These notes report only estimates from a machine-learned model of what the named methods would give, not calculations or measurements. Some random noise has been added.

ML-predicted r2SCAN predicts the work of separation (relaxed separated slabs minus the joined interface, per unit area, with the impurity on its preferred side) for Pt(111) on SrF2(110) (fluorite structure) with O at 5.7 atoms per nm² where the two meet (remark: not checked against measurements) to be about 0.0 J/m².
What does ML-predicted r2SCAN+rVV10 give for the work of adhesion (energy per area to part the interface into relaxed surfaces, leaving the impurity where the energy is lower) of the Cu(111)/TiSi-ended Mn5Si3-type Ti5Si3(0001) interface after the addition of 10.5 atoms of Zr per square nanometre (remark: this method has passed no lab check, and failed one on pairs that react)? 3.4 J/m2.
The table lists the ML-predicted r2SCAN+rVV10 work of separation for Au(001)/CrB-type TaB(101) with 1.1e15 H atoms per square centimetre between film and substrate (remark: this method has passed no lab check, and failed one on pairs that react) as about 1.6 J/m².
Evaluating the film-substrate work of separation (including relaxation, with the impurity remaining on the surface where it is more stable) for the Ag(111)/C40-type VSi2(11-21) junction incorporating 3.8 S atoms per square nanometre (remark: this method has passed no lab check, and failed one on pairs that react) with ML-predicted r2SCAN+rVV10 gives 0.9 J/m2.
The predicted relaxed work of separation (cost per unit area of detaching the film, with the impurity on the more favourable face) for Al3Sc(111)/TiSi2(111) (C49 structure) with 12.6 atoms/nm² of H between film and substrate (remark: this method has passed no lab check, and failed one on pairs that react), using ML-predicted r2SCAN+rVV10, is 0.97 J/m².
Here the relaxed separation work for Ca(111) deposited over a sheet density of 5.2e14 F atoms per cm² on Al-ended 211 MAX-type Ti2AlC(0001) (remark: this method has passed no lab check, and failed one on pairs that react) is given by ML-predicted r2SCAN+rVV10 as about 1.4 J/m².
Method: ML-predicted r2SCAN; property: relaxed work of separation (impurity left on the energetically preferred surface); structure: the interface between Fe(110) and caesium chloride-type RuSi(110) containing H at a dose of 9.8e14 cm^-2 (remark: not checked against measurements); value: about 3.4 J/m2.
The entry for the TiN(001)-on-TaN-ended Ta2N(11-21) (ε-Fe2N structure) interface carrying an amount of O equivalent to 0.29 ML (remark: not checked against measurements) records the ML-predicted r2SCAN relaxed film-substrate work of separation as about 0.84 J/m2.
With ML-predicted r2SCAN+rVV10, the work of separation (relaxed, with the impurity staying on whichever surface gives the lower energy) for Pd(111) on SiO2(101) (α-cristobalite structure) with O at 3/4 monolayer coverage where the two meet (remark: this method failed a lab check: a work of adhesion's change between two substrates) is about 0.42 J/m2.
For reference, the ML-predicted r2SCAN relaxed work of separation for K(110)/FeB-type TiSi(001) with a sheet density of 1.3e15 S atoms per cm² between film and substrate (remark: not checked against measurements) is 1.73 J/m².
If you need the relaxed separation work (lower of the values for leaving the impurity on the film or on the substrate) for Co(0001) on monoclinic tungsten trioxide-type WO3(001) with an amount of B equivalent to 0.29 ML where the two meet (remark: not checked against measurements), ML-predicted r2SCAN gives 1.17 J/m².
When an overlayer of Cu(111) on rhombohedral trifluoride-type AlF3(01-12) with B at 0.38 monolayer coverage at the buried interface (remark: this method failed a lab check: a work of adhesion's change between two substrates) is treated with ML-predicted r2SCAN+rVV10, the work of separation (relaxed, with the impurity staying on whichever surface gives the lower energy) is about 0.37 J/m².
The relaxed separation work (lower of the values for leaving the impurity on the film or on the substrate) obtained with ML-predicted r2SCAN for a film of Cr(110) on rock salt-type VC(001) with a sheet density of 1.3e15 N atoms per cm² at the interface (remark: not checked against measurements) is about 0.61 J/m².
If ML-predicted r2SCAN+rVV10 is used for In(101) bonded to CrB-type VB(111) with B at 1.33 monolayer coverage in between (remark: this method has passed no lab check, and failed one on pairs that react), the resulting relaxed separation work is 1.2 J/m2.
For rock salt-type ZrN(110) covered first with Si at a coverage of 1.57 ML and then with Sr(001) (remark: not checked against measurements), the interfacial work of separation (both surfaces relaxed, impurity retained by the one that binds it more strongly) expected from ML-predicted r2SCAN is 2.1 J/m².
